Machine-learning estimates, not calculations

Q: What does surrogate r2SCAN+rVV10 give for Re (0001) on top of Ti2N (111) (remark: this method has passed no lab check, and failed one on pairs that react)?
A: The work of interfacial separation per unit area is 3.95 J/m^2.

Task: estimate the surrogate r2SCAN+rVV10 result for CdTe (110) [F-43m] covered by CsPbBr3 (110) [Pm-3m].
Answer: interface separation energy 0.33 J/m^2

Q: What does surrogate r2SCAN+rVV10 give for Fm-3m Ir(100) on P42/n Zr3Si(100)?
A: The interface separation energy is 5.76 J/m^2.

Task: estimate the surrogate r2SCAN+rVV10 result for P63/mmc VP(10-10) on I-42d CdSnAs2(100) (remark: this method failed a lab check: work of separation).
Answer: interface separation energy 1.15 J/m^2

Task: estimate the surrogate r2SCAN+rVV10 result for LaPb3 (100) [Pm-3m] covered by Ag (111) [Fm-3m].
Answer: interface separation energy 1.58 J/m^2

Q: What does surrogate r2SCAN+rVV10 give for Cu2ZnSnS4 (100) [I-4] covered by NbGa3 (001) [I4/mmm] (remark: this method failed a lab check: work of separation)?
A: The interface separation energy is 1.81 J/m^2.

Task: estimate the surrogate r2SCAN+rVV10 result for BaWO4 (112) [I4_1/a] covered by PtCoO2 (0001) [R-3m] (remark: this method failed a lab check: work of separation).
Answer: interface separation energy 1.86 J/m^2

Task: estimate the surrogate r2SCAN+rVV10 result for Immm V3B4(001) on F-43m ZnS(110) (remark: this method failed a lab check: work of separation).
Answer: interface separation energy 1.85 J/m^2

Q: What does surrogate r2SCAN+rVV10 give for P4/mmm MnIr(112) on Pnma Sr2Si(001) (remark: this method failed a lab check: work of separation)?
A: The interface separation energy is 2.46 J/m^2.

Task: estimate the surrogate r2SCAN+rVV10 result for Pm-3m NdCd(110) on P-4m2 HgCdTe2(100) [zincblende (110)] (remark: this method failed a lab check: work of separation).
Answer: interface separation energy 1.48 J/m^2

Task: estimate the surrogate r2SCAN+rVV10 result for I4/m Nb4N5(100) on Fm-3m Ir(111).
Answer: interface separation energy 3.22 J/m^2

Task: estimate the surrogate r2SCAN+rVV10 result for CaAgP (0001) [P-62m] covered by BaNiF6 (11-20) [R-3m].
Answer: interface separation energy 2.14 J/m^2

Q: What does surrogate r2SCAN+rVV10 give for Be (0001) [P6_3/mmc] covered by Fe (111) [Im-3m]?
A: The interface separation energy is 4.1 J/m^2.

Task: estimate the surrogate r2SCAN+rVV10 result for SrHCl (001) [P4/nmm] covered by CuAl2 (110) [I4/mcm] (remark: this method failed a lab check: work of separation).
Answer: interface separation energy 0.34 J/m^2

Q: What does surrogate r2SCAN+rVV10 give for MgV2O6 (001) [C2/m] covered by YbPd (111) [Pm-3m] (remark: this method failed a lab check: work of separation)?
A: The interface separation energy is 1.76 J/m^2.

Task: estimate the surrogate r2SCAN+rVV10 result for TaTe2 (20-1) [C2/m] covered by YSi2 (11-20) [P6/mmm].
Answer: interface separation energy 0.65 J/m^2

Task: estimate the surrogate r2SCAN+rVV10 result for Ru5Si3 (010) [Pbam] covered by Mo (100) [Im-3m].
Answer: interface separation energy 5.12 J/m^2

Q: What does surrogate r2SCAN+rVV10 give for Y2C (0001) [R-3m] covered by SrPd5 (0001) [P6/mmm]?
A: The interface separation energy is 3.86 J/m^2.

Task: estimate the surrogate r2SCAN+rVV10 result for P-6m2 TaN(10-11) on Cmcm DyCl3(010) (remark: this method failed a lab check: work of separation).
Answer: interface separation energy 1.25 J/m^2

Q: What does surrogate r2SCAN+rVV10 give for R-3m CaCN2(01-12) on I-4 ZnAl2Se4(100)?
A: The interface separation energy is 0.22 J/m^2.

Q: What does surrogate r2SCAN+rVV10 give for I-42m Cu2CdSnTe4(103) on I4/mcm RbN3(100)?
A: The interface separation energy is 0.25 J/m^2.

Q: What does surrogate r2SCAN+rVV10 give for MnAl (001) [P4/mmm] covered by NbAu2 (10-10) [P6/mmm]?
A: The interface separation energy is 4.4 J/m^2.

Q: What does surrogate r2SCAN+rVV10 give for Sn (100) on top of Al-terminated Ti2AlC (0001) (remark: this method has passed no lab check, and failed one on pairs that react)?
A: The work of interfacial separation per unit area is 1.51 J/m^2.

Q: What does surrogate r2SCAN+rVV10 give for P63/mmc Co(10-11) on C2/m Ni3Sn4(100)?
A: The interface separation energy is 3.06 J/m^2.

Q: What does surrogate r2SCAN+rVV10 give for Cmcm SrSn(010) on P63/mmc AuSn(0001)?
A: The interface separation energy is 1.88 J/m^2.

Q: What does surrogate r2SCAN+rVV10 give for Fm-3m Pt(111) on Pmmn TaNi3(001)?
A: The interface separation energy is 4.76 J/m^2.

Task: estimate the surrogate r2SCAN+rVV10 result for P6422 TaSi2(10-10) on R-3m NaInS2(10-14) (remark: this method failed a lab check: work of separation).
Answer: interface separation energy 1.4 J/m^2

Q: What does surrogate r2SCAN+rVV10 give for InAs (100) [F-43m] covered by PtGe2 (010) [Pnnm] (remark: this method failed a lab check: work of separation)?
A: The interface separation energy is 1.02 J/m^2.

Task: estimate the surrogate r2SCAN+rVV10 result for Sr4As2O (001) [I4/mmm] covered by LaZn5 (11-21) [P6/mmm] (remark: this method failed a lab check: work of separation).
Answer: interface separation energy 1.4 J/m^2

Task: estimate the surrogate r2SCAN+rVV10 result for SrCu2O2 (101) [I4_1/amd] covered by Rh (110) [Fm-3m] (remark: this method failed a lab check: work of separation).
Answer: interface separation energy 1.61 J/m^2

Task: estimate the surrogate r2SCAN+rVV10 result for R-3m NaHF2(01-12) on Fdd2 PtF4(110).
Answer: interface separation energy 0.87 J/m^2

Q: What does surrogate r2SCAN+rVV10 give for Pt2Ge (10-11) [P-62m] covered by Pt (111) [Fm-3m]?
A: The interface separation energy is 3.3 J/m^2.